# Output of a DFT surrogate (not first-principles results)

ML-r2SCAN+rVV10 run on LiMoAsO6 (space group No. 102) finished: CBM effective mass = 1.21 m_e
ML-HSE06 run on Rb3Ag3P2O8 (space group R3) finished: estimated bandgap energy = 3.28 eV
ML-r2SCAN+rVV10 with HSE06 band edges run on interface between In (101) and C (110) (diamond type) finished: electron barrier height = 4.10 eV
ML-r2SCAN+rVV10 run on SiTeS (space group No. 166) finished: estimated bandgap energy = 0.00 eV
ML-r2SCAN, quasi-harmonic to first order run on Zr24Nb3MoPd4 (space group No. 12) finished: r²SCAN orientation-averaged coefficient of linear thermal expansion at 300 K = 7.7 ppm/K
ML-r2SCAN run on ordered SrCoSi0.5Ge0.5Ag (space group No. 12), Ag_Sr–Sr_Ag double antisite, charge: 0 finished: energy required to interchange two atoms on nearby lattice sites = 1.88 eV
ML-r2SCAN with HSE06's shift run on amorphous Se0.97Sc0.03 (remark: a learned potential made the glass; this method failed a lab check) finished: estimated Tauc band gap = 1.46 eV
ML-r2SCAN+rVV10 run on bilayer AgNH3I (remark: this method failed a lab check) finished: interfacial work of separation = 0.303 J/m²
ML-r2SCAN run on RbPdN (space group No. 131), (001) facet finished: specific surface energy = 0.43 J/m²
ML-r2SCAN run on amorphous tantalum-aluminum (75 at.% Ta and 25 at.% Al) (remark: a learned potential made the glass) finished: volumetric mass density = 13.47 g cm⁻³
ML-r2SCAN run on Ta3Ti3Cu14 (space group I4/m) finished: free-carrier plasma frequency = 2.77 eV
ML-r2SCAN+rVV10 run on columbite-type CaNb2O6 (010) on trigonal ZrSe2 (0001) (remark: this method failed a lab check) finished: separation work = 0.31 J/m²
ML-r2SCAN with HSE06's shift run on amorphous Si94Zr6 oxynitride with 80% N (remark: a learned potential made the glass; this method failed a lab check) finished: estimated Tauc band gap = 3.74 eV
ML-r2SCAN with hybrid band edges run on amorphous Be2Nb2O7/GaN stack (remark: a learned potential made the glass; this method failed a lab check) finished: conduction band offset (Be2Nb2O7 relative to GaN) = 1.06 eV
ML-r2SCAN+rVV10 run on interface between Al3Sc (111) and rhombohedral perovskite-type LaAlO3 (11−20) (remark: this method failed a lab check) finished: ideal work of separation (W_sep) = 1.28 J/m²
ML-r2SCAN+rVV10 run on interface between V (110) and CrB-type TaB (111) (remark: this method failed a lab check) finished: ideal work of separation (W_sep) = 5.26 J/m²